# Surrogate-model predictions for real and hypothetical materials (not calculations)

## Rh₂Si/AlGaN₂(0001̄) stack
ML-DFT (r2SCAN) results
interfacial energy γ: 2.15 J m⁻²

## La4Rh3 on O-terminated diamond(110)
ML-DFT (r2SCAN) results
interfacial energy γ: -2.62 J m⁻²

## ZrIr₂/4H-SiC(0001̄) stack
ML-DFT (r2SCAN) results
interfacial energy γ: 1.20 J m⁻²

## FePt/Ge(100) stack
ML-DFT (r2SCAN) results
interfacial energy γ: 0.81 J m⁻²

## LaRh₂/Si(111) stack, with segregated Ca
ML-DFT (r2SCAN) results
interfacial energy γ: -1.07 J m⁻²

## V₃Pt/Ga₂AsP(001) stack
ML-DFT (r2SCAN) results
interfacial energy γ: 0.82 J m⁻²

## LaSi on Cd2SeTe(110)
ML-DFT (r2SCAN) results
interfacial energy γ: -1.08 J m⁻²

## Nb₃Au/β-Ga₂O₃(001) stack
ML-DFT (r2SCAN) results
interfacial energy γ: -0.47 J m⁻²

## HfSi on O-terminated diamond(111)
ML-DFT (r2SCAN) results
interfacial energy γ: -5.01 J m⁻²

## Co₂P/InAlAs₂(110) stack
ML-DFT (r2SCAN) results
interfacial energy γ: 1.27 J m⁻²

## HfCo₂/AlGaN₂(0001̄) stack
ML-DFT (r2SCAN) results
interfacial energy γ: 0.38 J m⁻²

## CoSi₂/CdS(0001) stack
ML-DFT (r2SCAN) results
interfacial energy γ: 1.41 J m⁻²

## ScCu₂Ga/AlGaN₂(101̄0) stack
ML-DFT (r2SCAN) results
interfacial energy γ: 0.00 J m⁻²

## RuB2 on diamond(111)
ML-DFT (r2SCAN) results
interfacial energy γ: 3.56 J m⁻²

## MoN/3C-SiC(100) stack
ML-DFT (r2SCAN) results
interfacial energy γ: -2.61 J m⁻²

## Ti₃SiC₂/AlSb(110) stack
ML-DFT (r2SCAN) results
interfacial energy γ: -0.13 J m⁻²

## K/diamond(100) stack
ML-DFT (r2SCAN) results
interfacial energy γ: 4.58 J m⁻²

## Ni₂In₃/O-terminated diamond(100) stack
ML-DFT (r2SCAN) results
interfacial energy γ: -1.87 J m⁻²

## ScRh/AlAs(110) stack
ML-DFT (r2SCAN) results
interfacial energy γ: 0.63 J m⁻²

## PdCu/CdS(0001) stack
ML-DFT (r2SCAN) results
interfacial energy γ: 0.68 J m⁻²

## Eu/ZnSe(110) stack
ML-DFT (r2SCAN) results
interfacial energy γ: -4.46 J m⁻²

## ScGe on c-BN(110)
ML-DFT (r2SCAN) results
interfacial energy γ: 2.26 J m⁻²

## La₂Ni₃/InGaAs₂(001) stack
ML-DFT (r2SCAN) results
interfacial energy γ: -2.02 J m⁻²

## HfOs/Ga₂AsSb(001) stack
ML-DFT (r2SCAN) results
interfacial energy γ: 0.93 J m⁻²